Machine-learning estimates, not calculations

crystal, space group, case, functional, result
theta-Al2O3, -, complex of a Si atom occupying an Al site and a Co atom at an interstitial site, ML-HSE06, pair binding energy (Si_Al(+1) + Co_i(+2) → Si_Al–Co_i(+3)) -1.14 eV
cubic BAs, F-43m, substitutional beryllium on the boron sublattice next to a gallium atom occupying an arsenic site, estimated HSE06, binding energy associated with Be_B(-1) + Ga_As(0) → Be_B–Ga_As(-1) 0.09 eV
4H-SiC, -, C substituting for Si immediately neighbouring substitutional F on the Si site, estimated HSE06, charge-conserving binding energy for C_Si(0) + F_Si(+3) → C_Si–F_Si(+3) 0.92 eV
zinc-blende ZnSe, -, single O interstitial and the Sc_Zn substitutional defect on neighbouring sites, surrogate HSE06, binding energy of the neutral pair 0.33 eV